Surrogate-model predictions

Calculations on the F_O-Co_i complex in monoclinic HfO2 [P21/c] with ML-predicted HSE06 (remark: shallow levels aren't counted) yield a ε(+1/0) − E_V of 4.7 eV. Calculations on the B_Al substitutional defect adjacent to the Fe-on-Al substitution in wurtzite AlN [P63mc] with estimated HSE06 (remark: shallow levels aren't counted) yield a 0/-1 ionization level above the VBM of 3.3 eV. Calculations on the I_Si-Mg_Si pair in 3C-SiC with estimated HSE06 (remark: shallow levels aren't counted) yield a E(+2/+1) − E_VBM of 0.19 eV. Calculations on a complex of the K_Si substitutional defect and the O monovacancy at nearest-neighbour separation in α-quartz SiO2 with ML-HSE06 (remark: shallow levels aren't counted) yield a ε(-1/-2) − E_V of 5.06 eV. Calculations on the Fe interstitial with one As atom in place of a host O atom as its nearest neighbour in monoclinic ZrO2 with ML-estimated HSE06 (remark: shallow levels aren't counted) yield a +3/+2 thermodynamic level (from VBM) of 2.01 eV. With ML-estimated HSE06, we obtain for the K_In-V_O complex in bixbyite In2O3 (remark: shallow levels aren't counted) a +2/+1 thermodynamic level (from VBM) of 0.35 eV. With ML-HSE06, we obtain for the 1NN complex of B at a site normally held by Ga with Nb occupying one Ga site in wurtzite GaN [P63mc] (remark: shallow levels aren't counted) a +1/0 ionization level above the VBM of 2.65 eV.